Surrogate-model predictions

Crystal	Functional	Work of separation [J m⁻²]
cubic RbH (100)/spinel ZnRh2O4 (100)	ML-predicted r2SCAN+rVV10	1.85
Cmcm TiSi2(021) on P-6m2 MoP(10-11)	ML-predicted r2SCAN+rVV10	3.08